Surrogate-model predictions

We ran ML-predicted HSE06 on the In–Cu complex (In_Zr–Cu_Zr) in monoclinic ZrO₂ (P2₁/c) (remark: shallow levels aren't counted) and found that its (−/2−) thermodynamic transition level above the valence band edge is 1.4 eV. When Bi on Si's site next to interstitial Li in 4H-SiC (P63mc) is calculated with ML-predicted HSE06 (remark: shallow levels aren't counted), the (2+/0) thermodynamic transition level above the valence band edge is 1.82 eV. When the Y–Sc complex (Y_Al–Sc_Al) in alpha-Al₂O₃ is calculated with ML-HSE06 (remark: shallow levels aren't counted), the (+/0) thermodynamic transition level above the valence band edge is 0.56 eV. When Al on Si's site next to N on O's site in alpha-quartz SiO2 (P3221) is calculated with ML-HSE06 (remark: shallow levels aren't counted), the (3+/2+) thermodynamic transition level above the valence band edge is 0.53 eV. We ran ML-estimated HSE06 on the O–Mn complex (Oᵢ–Mn_Hf) in m-HfO₂ (remark: shallow levels aren't counted) and found that its (2+/+) thermodynamic transition level above the valence band edge is 0.72 eV. We ran estimated HSE06 on Fe on Al's site next to Zn on Al's site in wurtzite AlN (P63mc) (remark: shallow levels aren't counted) and found that its (+/0) thermodynamic transition level above the valence band edge is 0.23 eV.